A fitted model's guesses for materials that may not exist (not simulated directly)

## In0.4375Ga0.5625As0.375Sb0.625/InAs heterojunction on In0.1875Ga0.8125Sb(001)
ML-HSE06 with spin–orbit coupling results
remark: this method failed a lab check
Ev(In0.4375Ga0.5625As0.375Sb0.625) - Ev(InAs): 0.4 eV

## Ga0.375In0.625As/In0.375Al0.125Ga0.5As heterojunction on InP(001)
ML-HSE06 with spin–orbit coupling results
remark: this method failed a lab check
Ev(In0.625Ga0.375As) - Ev(In0.375Al0.125Ga0.5As): 0.1 eV

## In0.125Ga0.875As0.5Sb0.5/Al0.125Ga0.875As0.625P0.375 heterojunction on InAs(001)
ML-HSE06 with spin–orbit coupling results
remark: this method failed a lab check
Ev(In0.125Ga0.875As0.5Sb0.5) - Ev(Al0.125Ga0.875As0.625P0.375): 0.2 eV

## In0.3125Ga0.6875P0.125Sb0.875/AlAs on GaSb(001)
ML-HSE06 with spin–orbit coupling results
remark: this method failed a lab check
Ev(In0.3125Ga0.6875P0.125Sb0.875) - Ev(AlAs): 0.8 eV

## In0.1875Ga0.8125As0.6875Sb0.3125/AlAs0.75Sb0.25 on InP(001)
ML-HSE06 with spin–orbit coupling results
remark: this method failed a lab check
Ev(In0.1875Ga0.8125As0.6875Sb0.3125) - Ev(AlAs0.75Sb0.25): 0.5 eV

## Al0.5625Ga0.4375As0.6875P0.3125/GaP on In0.25Al0.75As(001)
ML-HSE06 with spin–orbit coupling results
remark: this method failed a lab check
Ev(Al0.5625Ga0.4375As0.6875P0.3125) - Ev(GaP): -0.2 eV

## In0.625Al0.25Ga0.125P/In0.0625Al0.4375Ga0.5P0.75Sb0.25 heterojunction on GaAs(110)
ML-HSE06 with spin–orbit coupling results
remark: this method failed a lab check
Ev(In0.625Al0.25Ga0.125P) - Ev(In0.0625Al0.4375Ga0.5P0.75Sb0.25): -0.4 eV

## GaN/Mg0.375Cd0.1875Zn0.4375O on ZnO(0001)
ML-HSE06 with spin–orbit coupling results
remark: this method failed a lab check
Ev(GaN) - Ev(Mg0.375Cd0.1875Zn0.4375O): 0.3 eV

## AlAs0.5625Sb0.4375/InAs0.0625P0.9375 on InP(001)
ML-HSE06 with spin–orbit coupling results
remark: this method failed a lab check
Ev(AlAs0.5625Sb0.4375) - Ev(InAs0.0625P0.9375): 0.4 eV

## In0.4375Ga0.5625As0.1875P0.8125/InP on In0.4375Ga0.5625As(001)
ML-HSE06 with spin–orbit coupling results
remark: this method failed a lab check
Ev(In0.4375Ga0.5625As0.1875P0.8125) - Ev(InP): 0.2 eV

## AlSb0.5As0.5/In0.1875Ga0.8125As0.1875Sb0.8125 heterojunction on AlAs0.3125Sb0.6875(110)
ML-HSE06 with spin–orbit coupling results
remark: this method failed a lab check
Ev(AlAs0.5Sb0.5) - Ev(In0.1875Ga0.8125As0.1875Sb0.8125): -0.7 eV

## Al0.75Ga0.25As0.5625Sb0.4375/In0.5Ga0.5As0.1875P0.8125 heterojunction on InP(001)
ML-HSE06 with spin–orbit coupling results
remark: this method failed a lab check
Ev(Al0.75Ga0.25As0.5625Sb0.4375) - Ev(In0.5Ga0.5As0.1875P0.8125): 0.2 eV

## In0.3125Ga0.6875As0.3125Sb0.6875/AlAs0.3125Sb0.6875 on GaSb(001)
ML-HSE06 with spin–orbit coupling results
remark: this method failed a lab check
Ev(In0.3125Ga0.6875As0.3125Sb0.6875) - Ev(AlAs0.3125Sb0.6875): 0.4 eV

## GaAs0.875Sb0.125/GaAs0.75Sb0.25 on InP(001)
ML-HSE06 with spin–orbit coupling results
remark: this method failed a lab check
Ev(GaAs0.875Sb0.125) - Ev(GaAs0.75Sb0.25): 0.0 eV

## Al0.625In0.375As/Al0.4375Ga0.5625As0.375P0.625 heterojunction on Ge(110)
ML-HSE06 with spin–orbit coupling results
remark: this method failed a lab check
Ev(In0.375Al0.625As) - Ev(Al0.4375Ga0.5625As0.375P0.625): 0.3 eV

## AlSb0.375As0.625/In0.6875Al0.1875Ga0.125P heterojunction on InP(001)
ML-HSE06 with spin–orbit coupling results
remark: this method failed a lab check
Ev(AlAs0.625Sb0.375) - Ev(In0.6875Al0.1875Ga0.125P): 0.4 eV

## Ga0.9375Al0.0625N/In0.25Al0.625Ga0.125N heterojunction on GaN(10−10)
ML-HSE06 with spin–orbit coupling results
remark: this method failed a lab check
Ev(Al0.0625Ga0.9375N) - Ev(In0.25Al0.625Ga0.125N): 0.1 eV

## Ga0.1875In0.8125As/Al0.6875In0.3125As heterojunction on Ge(001)
ML-HSE06 with spin–orbit coupling results
remark: this method failed a lab check
Ev(In0.8125Ga0.1875As) - Ev(In0.3125Al0.6875As): 0.5 eV

## In0.5Ga0.5As0.0625Sb0.9375/Al0.5625In0.4375Sb heterojunction on Al0.5Ga0.5Sb(001)
ML-HSE06 with spin–orbit coupling results
remark: this method failed a lab check
Ev(In0.5Ga0.5As0.0625Sb0.9375) - Ev(In0.4375Al0.5625Sb): 0.2 eV

## Ga0.875In0.125Sb/Al0.9375Ga0.0625As0.25Sb0.75 heterojunction on GaSb(001)
ML-HSE06 with spin–orbit coupling results
remark: this method failed a lab check
Ev(In0.125Ga0.875Sb) - Ev(Al0.9375Ga0.0625As0.25Sb0.75): 0.5 eV

## GaSb0.5625As0.4375/Al0.0625Ga0.9375As0.4375Sb0.5625 heterojunction on InP(001)
ML-HSE06 with spin–orbit coupling results
remark: this method failed a lab check
Ev(GaAs0.4375Sb0.5625) - Ev(Al0.0625Ga0.9375As0.4375Sb0.5625): 0.0 eV

## InAs0.625P0.375/GaSb on AlP(001)
ML-HSE06 with spin–orbit coupling results
remark: this method failed a lab check
Ev(InAs0.625P0.375) - Ev(GaSb): -1.0 eV

## Al0.375Ga0.625As0.75P0.25/In0.3125Al0.6875As0.625Sb0.375 heterojunction on InP(001)
ML-HSE06 with spin–orbit coupling results
remark: this method failed a lab check
Ev(Al0.375Ga0.625As0.75P0.25) - Ev(In0.3125Al0.6875As0.625Sb0.375): -0.2 eV

## Zn0.0625Cd0.9375S0.0625Se0.9375/GaSb heterojunction on AlSb(110)
ML-HSE06 with spin–orbit coupling results
remark: this method failed a lab check
Ev(Zn0.0625Cd0.9375S0.0625Se0.9375) - Ev(GaSb): -1.5 eV

## In0.4375Ga0.5625Sb/Si on GaSb(001)
ML-HSE06 with spin–orbit coupling results
remark: this method failed a lab check
Ev(In0.4375Ga0.5625Sb) - Ev(Si): 0.4 eV

## InAs/In0.625Al0.125Ga0.25As on GaSb(001)
ML-HSE06 with spin–orbit coupling results
remark: this method failed a lab check
Ev(InAs) - Ev(In0.625Al0.125Ga0.25As): -0.1 eV

## Al0.3125In0.6875P/Al0.875Ga0.125As0.4375Sb0.5625 heterojunction on InP(001)
ML-HSE06 with spin–orbit coupling results
remark: this method failed a lab check
Ev(In0.6875Al0.3125P) - Ev(Al0.875Ga0.125As0.4375Sb0.5625): -0.6 eV

## AlSb/InAs0.25P0.75 on InP(001)
ML-HSE06 with spin–orbit coupling results
remark: this method failed a lab check
Ev(AlSb) - Ev(InAs0.25P0.75): 0.7 eV

## In0.75Al0.25As0.625P0.375/Al0.4375Ga0.5625As0.75Sb0.25 on InP(001)
ML-HSE06 with spin–orbit coupling results
remark: this method failed a lab check
Ev(In0.75Al0.25As0.625P0.375) - Ev(Al0.4375Ga0.5625As0.75Sb0.25): -0.4 eV

## Ga0.5In0.5Sb/AlSb heterojunction on InP(110)
ML-HSE06 with spin–orbit coupling results
remark: this method failed a lab check
Ev(In0.5Ga0.5Sb) - Ev(AlSb): 0.6 eV

## In0.125Ga0.875As0.6875P0.3125/Sn0.125Si0.875 heterojunction on Cd0.625Mg0.375S(110)
ML-HSE06 with spin–orbit coupling results
remark: this method failed a lab check
Ev(In0.125Ga0.875As0.6875P0.3125) - Ev(Si0.875Sn0.125): -0.2 eV

## In0.3125Al0.6875As0.3125Sb0.6875/InSb0.0625As0.9375 heterojunction on InP(001)
ML-HSE06 with spin–orbit coupling results
remark: this method failed a lab check
Ev(In0.3125Al0.6875As0.3125Sb0.6875) - Ev(InAs0.9375Sb0.0625): 0.2 eV